A fitted model's guesses for real and hypothetical materials (not simulated directly).

When CaCuLaAl2 (space group I-4m2) is calculated with ML-r²SCAN, the predicted band gap is 0.00 eV.

We ran ML-r2SCAN+rVV10 on TlTaSBr₄ (space group C2) and found that its predicted band gap is 1.91 eV.

When CsKSiTe₂S (space group C2/m) is calculated with ML-r2SCAN+rVV10, the predicted band gap is 2.08 eV.

We ran ML-r2SCAN+U+rVV10 on PtTiSeF₆ (space group C2) and found that its predicted band gap is 1.62 eV.

We ran ML-r2SCAN+U+rVV10 on Na₂Mn₂(B₂O₄)₃·2H₂O (space group P2₁/c) and found that its predicted band gap is 4.02 eV.

When Ba₄As₂Se (space group P6₃/m) is calculated with ML-r²SCAN, the predicted band gap is 1.05 eV.

When TlSbS2 (space group C2/m) is calculated with ML-r2SCAN+rVV10, the predicted band gap is 0.80 eV.

We ran ML-r²SCAN on Sb2S3 (space group P-31m) and found that its predicted band gap is 0.79 eV.